Surrogate-model predictions

Re(0001)/B-terminated aluminium diboride-structured HfB2(0001); ML-predicted r²SCAN+rVV10 (remark: this method has passed no lab check, and failed one on pairs that react); interfacial work of separation: 5.62 J/m²
R-3c Ti2O3(0001) on P42/mnm CoGa3(111); ML-predicted r²SCAN+rVV10; interfacial work of separation: 2.24 J/m²